Estimates for ideal, clean interfaces

ML-r2SCAN+rVV10 gives hexagonal Ti₂InN(0001)/cubic ErAs(100) a work of separation W_sep of 2.63 J m-2.

ML-r2SCAN+rVV10 gives trigonal CaMg₂N₂(101̄1)/orthorhombic Ba₂ZnSb₂(010) a work of separation W_sep of 0.51 J m-2.

ML-r2SCAN+rVV10 gives orthorhombic AgCd₂GaS₄(100)/cubic SrS(100) a work of separation W_sep of 0.5 J m-2.

ML-r2SCAN+rVV10 gives cubic LuPd(110)/hexagonal Pd₂Si(101̄0) a work of separation W_sep of 3.26 J m-2.

ML-r2SCAN+rVV10 predicts that Al(001) bonded to ZnTiO₃(0001) (remark: this method failed a lab check: a work of adhesion's change between two substrates) has a work of separation W_sep of 1.06 J m-2.

ML-r2SCAN+rVV10 gives cubic Pb(100)/cubic SrCl₂(111) (remark: this method failed a lab check: work of separation) a work of separation W_sep of 0.21 J m-2.

ML-r2SCAN+rVV10 gives hexagonal ScTe(101̄0)/cubic Fe(110) a work of separation W_sep of 1.51 J m-2.

ML-r2SCAN+rVV10 predicts that Fm-3m PaN(111) on P63/mmc Ti2GaN(0001) has a work of separation W_sep of 3.66 J m-2.